Estimates for ideal, clean interfaces

* Pm-3m KZnF3(100) covered by R3m MoS2(0001): ML-predicted r²SCAN+rVV10 work of separation per unit area 0.45 J/m^2
* Fm-3m Na2S(111) covered by P63/mcm Hf5Al3N(10-11): ML-predicted r²SCAN+rVV10 (remark: this method failed a lab check: work of separation) work of separation per unit area 0.92 J/m^2